compound  symmetry  functional  unscreened Drude plasma energy [eV]
Y2Ga2In3  C2/m  ML-r2SCAN meta-GGA  4.1